Rough figures, taken from calculations and perturbed at random.

Note on the v_W-v_W complex in 2H-tungsten disulphide (#194) (remark: v_W–v_W(-2) may not be converged): binding energy (positive if they attract) (v_W(-1) + v_W(-1) → v_W–v_W(-2)) with approximate DFT-HSE06 is about 1.48 eV.
With exchange and correlation described by approximate DFT-r2SCAN, the binding energy (positive if they attract) (C_O(-1) + C_O(-1) → C_O–C_O(-2)) for the C_O-C_O complex in quartz (silicon dioxide) (#154) (remark: C_O–C_O(-2) has rearranged away from the named sites) is 1.15 eV.
Within approximate DFT-HSE06, the binding energy (positive if they attract) (Fermi level at the conduction band's bottom) for the v_O-S_O complex in monoclinic hafnium dioxide (remark: a level of S_O–v_O may be missing) comes to 0.20 eV.
The binding energy (positive if they attract) (Si_Hf(0) + Zr_Hf(0) → Si_Hf–Zr_Hf(0)) that approximate DFT-r2SCAN assigns to Si on Hf's site next to Zr on Hf's site in HfO2 (Pca21) is about -0.09 eV.
The entry for In on Ga's site next to N on As's site in zinc-blende GaAs (F-43m) records the approximate DFT-HSE06 binding energy (positive if they attract) (In_Ga(0) + N_As(0) → In_Ga–N_As(0)) as 0.28 eV.
